1. Ir (Fm-3m), dilute Al solute: ML-r²SCAN heat of solution from its element -1.7 eV
2. body-centered cubic molybdenum, dilute Al impurity: ML-r²SCAN heat of solution from its element -0.7 eV
3. Ir1 La3 Sn1 (101) (No. 62): ML-r²SCAN surface energy 0.8 J/m²
4. WP2Se7 (P-1): ML-r²SCANh formation energy -0.2 eV per atom
5. C1 Co2 Ga1 Sc1 Si4 (No. 47): ML-r²SCAN plasma frequency 3.2 eV
6. largely disordered BaTa on amorphous ZrO2: ML-r²SCAN (remark: a learned potential made the glass) unrelaxed work of separation 3.3 J/m²
7. In1 Ni1 O6 Sc2 (No. 2): ML-r²SCAN+U bulk modulus 175 GPa
8. Co2 Y1 (No. 227): ML-r²SCAN phonon-limited resistivity at 300 K 36 μΩ cm